Estimates, from a fitted model

ML-estimated dielectric constant:
HgS3Ti, 44
TlAgS2, 14
V2Sr4O9, 12
FeHoSe3, 20
BaSe0.4S0.6 (F-43m), 11
Hf0.9Ti0.1PbO3, 110
BaLuB5O10, 7.6
PbSn0.2Ti0.8O3, 190
BaCl0.05Br0.95I, 9
CdZrO3, 20
GdNaI4O12, 10
TaNdBa2O6, 39
PbTi0.9Hf0.1O3, 120
YbIO, 11
CaSr2P2, 15
Ta4Ca3Ba2O15, 36
Sb6Se2O15, 13
Nb4Sr3Ba2O15, 56
TiRuO4 (Pbcn), 44
Zn0.5Cu0.5CO3, 8
ZnAlON (Pca21), 9
HgC5O2N3H5Br, 4.8
Be0.33Mg0.67O, 9
Cs2WO0.77Cl5.23, 6.7
La0.3Ca0.7MnO3, 30
YSrBrO2, 13
Ba2TbNb0.99Os0.01Ce0.018O6.04, 42
YSmO3, 21
InTaO3, 60
Ta3HoBa3O12, 28
GeH3I (P21/c), 5.8
Na2NiN4O8, 5.8